Surrogate-model predictions

formula	symmetry	case	functional	binding energy of the complex (B_Zr^{-1} + Ni_i^{+2} ⇌ (B_Zr–Ni_i)^{+1}, > 0 is attractive) [eV]
monoclinic zirconia	P2_1/c, monoclinic	nickel-boron pair (Ni_i–B_Zr)	ML-HSE06	1.93